Estimates for ideal, clean interfaces

crystal	method	remark	work of separation [J/m²]
rhombohedral Bi(01-12)/α-Ga(111)	ML-estimated r2SCAN+rVV10	-	1
Fm-3m LaSe(100) on Cmcm Hf3AlN(001)	ML-estimated r2SCAN+rVV10	-	1.5
F-43m AlP(110) on I-42d CaGeN2(110)	ML-estimated r2SCAN+rVV10	-	1.5
orthorhombic Cu2SnTe3(121)/hexagonal LiPd(10-11)	ML-estimated r2SCAN+rVV10	-	1.8
hcp Er(10-11)/zircon-type GdVO4(100)	ML-estimated r2SCAN+rVV10	this method failed a lab check: work of separation	2.6
C15 HfMo2(110)/C15 YPt2(110)	ML-estimated r2SCAN+rVV10	-	4.7
fluorite ThO2(110)/cubic K2SiF6(110)	ML-estimated r2SCAN+rVV10	-	0.6
tetragonal Hf3Si2(100)/hexagonal BaAg5(10-10)	ML-estimated r2SCAN+rVV10	-	2.6
AlB2-type YbSi2(10-11)/orthorhombic Sn2S3(001)	ML-estimated r2SCAN+rVV10	this method failed a lab check: work of separation	0.7
Pm-3m Ti3AlN(100) on P43212 Cu2S(101)	ML-estimated r2SCAN+rVV10	this method failed a lab check: work of separation	2
brownmillerite Ba2In2O5(100)/hexagonal LaSeF(10-10)	ML-estimated r2SCAN+rVV10	-	1.6
Pm-3m ZrIr3(100) on P63/mmc Ho(10-10)	ML-estimated r2SCAN+rVV10	-	4.9
tetragonal K2HgO2(001)/cubic CaTe(100)	ML-estimated r2SCAN+rVV10	-	0.2
hexagonal V2AlC(0001)/tetragonal YPO4(110)	ML-estimated r2SCAN+rVV10	this method failed a lab check: work of separation	1.7
rhombohedral Cs2O(0001)/trigonal CaZn2As2(0001)	ML-estimated r2SCAN+rVV10	-	0.4
tetragonal Mn2Au(001)/cubic BaMoO3(100)	ML-estimated r2SCAN+rVV10	-	2.5
spinel Co3O4(110)/cubic Cu3NbSe4(110)	ML-estimated r2SCAN+rVV10	-	1.4
tetragonal Sr2Nb5O9(001)/orthorhombic V3B4(001)	ML-estimated r2SCAN+rVV10	-	4.4
Li(110) on CaWO4(112) (scheelite structure)	ML-estimated r2SCAN+rVV10	this method failed a lab check: a work of adhesion's change between two substrates	1.1
P6/mmm AlB2(10-12) on Im-3m Na(100)	ML-estimated r2SCAN+rVV10	-	1.4
hexagonal Pt2B(0001)/CdSb-type ZnAs(010)	ML-estimated r2SCAN+rVV10	this method failed a lab check: work of separation	2.3
Pd(001) on HfC(110)	ML-estimated r2SCAN+rVV10	this method has passed no lab check, and failed one on pairs that react	4.5
cubic HfW2(111)/marcasite-type NiSb2(101)	ML-estimated r2SCAN+rVV10	-	3.2
CsCl-type SmRh(111)/monoclinic Pt3Si(11-1)	ML-estimated r2SCAN+rVV10	-	3.6